Estimates, from a fitted model

For each compound: ML-estimated Poisson's ratio ν; ML-estimated bulk modulus K [GPa]; ML-estimated enthalpy of formation ΔH_f [eV/atom]
SnC, 0.22, 139, 0.49
Nb3CrSe1.5S4.5, 0.20, 93, -1.19
Ba2Cu3P10O30, 0.24, 46.7, -2.40
CeNi2SbNa, 0.30, 53, -0.57
Co0.91Ni0.09As3, 0.21, 127, -0.24
MnBCu2 (Fm-3m, No. 225), 0.30, 143, -0.07
Ti2AlGe, 0.26, 116, -0.58
Sr0.92Ni4Sb5.19Sn6.81, 0.28, 85, -0.30